At the ML-r2SCAN+U level, Sr12CoNiRu4O24 (P21) shows a me* of 19 m_e. At the ML-r2SCAN+rVV10 level, MnF7 (P-1) shows a me* of 5 m_e. At the ML-r2SCAN+rVV10 level, C15H17N3OS (P-6m2) shows a me* of 5 m_e. According to ML-r2SCAN, over all directions, Ba2ZnAs2S6 (P21) has a me* of 1.0 m_e. According to ML-r2SCAN+rVV10, Na2Pt(OH)6 (P-3) has a me* of 1.6 m_e. According to ML-DFT-r2SCAN, Li8PtO6 (R-3) has a me* of 4 m_e. At the ML-r2SCAN+rVV10 level, ZrTeSeS (Pbcn) shows a me* of 0.5 m_e. According to ML-r2SCAN+rVV10, K16H12MnN2O4 (Cc) has a me* of 1.3 m_e. According to ML-r2SCAN+rVV10, Sr2H2Te (I4/mmm) has a me* of 0.5 m_e. According to ML-DFT-r2SCAN, La4Zn2Sn4Se11S5 (P2/m) has a me* of 0.3 m_e. According to ML-r2SCAN+rVV10, Na2GeTe3O (Cc) has a me* of 0.5 m_e. According to ML-HSE06 with spin-orbit coupling where it matters, over all directions, YB11N12 (P3m1) has a me* of 0.6 m_e.